Estimated by a model fitted to DFT

With ML-estimated hybrid DFT (HSE06), we obtain for In on Ga's site next to Li on Ga's site in beta-Ga2O3 (space group C2/m) a binding energy (positive if they attract) (In_Ga(0) + Li_Ga(0) → In_Ga–Li_Ga(0)) of 0.08 eV.
With ML-hybrid DFT (HSE06), we obtain for chlorine incorporated on the selenium sublattice next to the sodium interstitial in cubic zinc(II) selenide (remark: shallow levels aren't counted) a transition level above valence band (+2/0) of 2.27 eV.
With ML-estimated hybrid DFT (HSE06), we obtain for nitrogen incorporated on the oxygen sublattice next to zirconium incorporated on the indium sublattice in indium gallium zinc oxide (space group P2/m) (ordered arrangement of the alloy atoms) (remark: shallow levels aren't counted) a transition level above valence band (+1/0) of 1.43 eV.
With ML-estimated DFT (r2SCAN), we obtain for manganese diffusing interstitially in zinc(II) oxide (space group P63mc) (wurtzite, 3+ charge state) a migration barrier of 0.96 eV.